Calculated results with some random noise added

hexagonal La2O3 in P-3m1, H_i interstitial beside Al replacing a La atom by approximate HSE06 → binding energy for all-neutral constituents 1.1 eV
α-quartz SiO2, C_Si-N_O pair by approximate HSE06 → reaction energy gain for C_Si(0) + N_O(0) → C_Si–N_O(0) 0.76 eV
β-Ga2O3, Al_Ga-N_O complex by approximate HSE06 (remark: Al_Ga–N_O(+5) may not be converged; the host may rearrange around Al_Ga–N_O(+5)) → binding energy (positive if they attract) (Fermi level at the host's own trapped hole's level) -0.03 eV
baddeleyite-type HfO2, Ti_Hf-V_O pair by approximate HSE06 → binding energy for Ti_Hf(-1) + v_O(0) → Ti_Hf–v_O(-1) 0.11 eV